Surrogate-model predictions for possibly hypothetical materials (not simulated directly)

Task: estimate the ML-r2SCAN result for Ag4OF2 (C2/m, #12).
Answer: G-modulus 14.3 GPa

Task: estimate the ML-HSE06+SOC result for AlAs0.375P0.625/AlAs0.875P0.125 on GaAs(001) (remark: this method failed a lab check).
Answer: conduction band offset Ec(AlAs0.875P0.125) − Ec(AlAs0.375P0.625) 0.24 eV

Q: What does ML-r²SCAN+rVV10 give for silver zinc telluride (AgZnTe2) (I-42d, #122)?
A: The average linear thermal expansion coefficient at room temperature is 7.0 10⁻⁶/K.

Q: What does ML-r²SCAN+rVV10 give for Mg21.5Al12B6Nb3.4O57.1 glass (remark: a learned potential made the glass)?
A: The gravimetric density is 3.18 g/cm³.